Machine-learning estimates, not calculations

compound & system & functional & complex binding energy for (N$_{\mathrm{O}}$-Sc$_{\mathrm{Hf}}$)$^{-}$ formed from N$_{\mathrm{O}}^{0}$ + Sc$_{\mathrm{Hf}}^{-}$ (positive means attraction) [eV] \\
\hline
ferroelectric orthorhombic HfO$_{2}$ & pair made of a nitrogen-for-oxygen substitution and a scandium-for-hafnium substitution & ML-predicted HSE06 & -0.05 \\